Surrogate-model predictions

Within estimated r2SCAN+rVV10, the cubic Ir (100)/B2 YbIn (111) interface is found to have a work per unit area to separate the interface into two free surfaces of 3.8 J m-2.
the hexagonal Nb4AlC3 (0001)/hexagonal Mg (10-10) interface was studied in estimated r2SCAN+rVV10, where its work per unit area to separate the interface into two free surfaces equals 3.03 J m-2.
Within estimated r2SCAN+rVV10, the cubic V3Ge (110)/cubic Laves phase LuIr2 (110) interface is found to have a work per unit area to separate the interface into two free surfaces of 5.74 J m-2.
Within estimated r2SCAN+rVV10, the tetragonal RbAlF4 (100)/rhombohedral LiRhO2 (0001) interface is found to have a work per unit area to separate the interface into two free surfaces of 0.79 J m-2.
the fcc Cu (111)/tetragonal TaO2 (101) interface was studied in estimated r2SCAN+rVV10, where its work per unit area to separate the interface into two free surfaces equals 1.85 J m-2.
P42/mnm IrO2(100) on P63mc ZnO(10-10) was studied in estimated r2SCAN+rVV10 (remark: this method failed a lab check: work of separation), where its work per unit area to separate the interface into two free surfaces equals 1.16 J m-2.
Within estimated r2SCAN+rVV10, the tetragonal Mo2B (001)/cubic YIr2 (100) interface is found to have a work per unit area to separate the interface into two free surfaces of 4.81 J m-2.
the cubic SnF3 (111)/trigonal Mg3Sb2 (0001) interface was studied in estimated r2SCAN+rVV10, where its work per unit area to separate the interface into two free surfaces equals 1.17 J m-2.
the MgCu2-type YNi2 (110)/cubic NbO (110) interface was studied in estimated r2SCAN+rVV10, where its work per unit area to separate the interface into two free surfaces equals 2.66 J m-2.
Within estimated r2SCAN+rVV10, Fm-3m Pd(111) on P-6m2 ZrTe(10-11) is found to have a work per unit area to separate the interface into two free surfaces of 3.68 J m-2.
the face-centered cubic Pt (100)/cubic TiIr3 (110) interface was studied in estimated r2SCAN+rVV10, where its work per unit area to separate the interface into two free surfaces equals 5.61 J m-2.
the rhombohedral B6As (10-11)/orthorhombic AgCuS (100) interface was studied in estimated r2SCAN+rVV10, where its work per unit area to separate the interface into two free surfaces equals 1.78 J m-2.
the orthorhombic Ni2Si (001)/body-centered cubic Ta (100) interface was studied in estimated r2SCAN+rVV10, where its work per unit area to separate the interface into two free surfaces equals 4.76 J m-2.
Within estimated r2SCAN+rVV10, the hexagonal HfB2 (0001)/hexagonal ZrNi3 (0001) interface is found to have a work per unit area to separate the interface into two free surfaces of 5.63 J m-2.
Pnma LaYO3(001) on P21/c As2Se3(010) was studied in estimated r2SCAN+rVV10, where its work per unit area to separate the interface into two free surfaces equals 0.63 J m-2.
Within estimated r2SCAN+rVV10, the cubic TiRu (111)/cubic HoTl (100) interface is found to have a work per unit area to separate the interface into two free surfaces of 3.96 J m-2.